Rough figures, taken from calculations and perturbed at random

We ran approximate HSE06 on O at an interstitial site paired with substitutional Al on the Y site at nearest-neighbour distance in bixbyite Y2O3 and found that its binding energy (attraction positive) for Al_Y(0) + O_i(0) → Al_Y–O_i(0) is 0.77 eV. We ran approximate HSE06 on the V_As defect immediately neighbouring substitutional Be on the B site in c-BAs (remark: Be_B–v_As can rearrange into a lower defect; v_As(+1) can rearrange into a lower defect) and found that its binding energy with the Fermi level at the valence band's top is 1.29 eV. When Be on Ga's site next to interstitial H in beta-Ga2O3 (C2/m) is calculated with approximate HSE06, the stabilization energy of the pair in Be_Ga(0) + H_i(+1) → Be_Ga–H_i(+1) is -0.05 eV. When a complex of the F-on-O substitution and F occupying one O site at nearest-neighbour separation in bixbyite In2O3 is calculated with approximate HSE06, the binding energy (attraction positive) for F_O(+1) + F_O(+1) → F_O–F_O(+2) is -0.06 eV. We ran approximate HSE06 on a complex of a Ge_Si substitution and an O_i interstitial in β-Si3N4 (P63/m) (remark: the host may rearrange around Ge_Si–O_i(-2); the host may rearrange around O_i(-2)) and found that its Fermi-level-dependent binding energy at mid-gap is 0.13 eV. When the nearest-neighbour configuration of the Cl_S substitutional defect and the P_S substitutional defect in bulk 2H-MoS2 is calculated with approximate HSE06, the binding energy (positive if they attract) (Cl_S(0) + P_S(-1) → Cl_S–P_S(-1)) is -0.48 eV. We ran approximate HSE06 on Si substituting for As next to Si at a site normally held by Ga in zinc-blende GaAs and found that its stabilization energy of the pair in Si_As(-1) + Si_Ga(+1) → Si_As–Si_Ga(0) is 0.36 eV. We ran approximate HSE06 on a nearest-neighbor pair of a fluorine atom at an interstitial site and a nitrogen atom occupying an oxygen site in monoclinic HfO2 (remark: N_O–F_i(+3) can rearrange into a lower defect; the host may rearrange around N_O–F_i(+3); N_O–F_i can rearrange into a lower defect; F_i can rearrange into a lower defect) and found that its complex binding energy for total charge +3 is 2.61 eV. When a nearest-neighbor pair of N at an O site and substitutional F on the O sublattice in m-ZrO2 is calculated with approximate HSE06, the binding energy (attraction positive) for F_O(+1) + N_O(-1) → F_O–N_O(0) is -0.06 eV. When As on Si's site next to C on O's site in low quartz (SiO2) is calculated with approximate HSE06 (remark: As_Si–C_O can rearrange into a lower defect; the host may rearrange around As_Si–C_O(+2)), the energy released by the reaction As_Si(+1) + C_O(+1) → As_Si–C_O(+2) is 1.49 eV. When the N interstitial immediately neighbouring a single B atom replacing Ga in wurtzite GaN (P63mc) is calculated with approximate HSE06, the charge-conserving binding energy for B_Ga(+1) + N_i(+2) → B_Ga–N_i(+3) is 1.97 eV. When Ga on Si's site next to interstitial C in silicon is calculated with approximate HSE06, the binding energy with pair and constituents neutral is 1.34 eV. When N on O's site next to Si on La's site in hexagonal La2O3 is calculated with approximate HSE06 (remark: N_O–Si_La(+6) may not be converged; the host may rearrange around N_O(+5); N_O(+5) may not be converged), the binding energy (positive if they attract) (N_O(+5) + Si_La(+1) → N_O–Si_La(+6)) is 0.69 eV. We ran approximate HSE06 on substitutional F on the O sublattice next to N on the O site in rhombohedral LaAlO3 (R-3c) (remark: the host may rearrange around F_O–N_O(+3); the host may rearrange around N_O(+2)) and found that its binding energy (positive if they attract) (F_O(+1) + N_O(+2) → F_O–N_O(+3)) is 0.3 eV. We ran approximate HSE06 on interstitial H next to interstitial H in cubic BN and found that its binding energy for all-neutral constituents is 3.7 eV. When the F_O-W_Hf pair in Hf0.5Zr0.5O2 in hafnia's polar orthorhombic form, with Hf and Zr in alternate (001) planes is calculated with approximate HSE06 (remark: some electrons of F_O–W_Hf(-5) may be the host's own; F_O–W_Hf(-5) may not be converged; some electrons of W_Hf(-4) may be the host's own), the binding energy of the complex formed via F_O(-1) + W_Hf(-4) → F_O–W_Hf(-5) is 1.23 eV.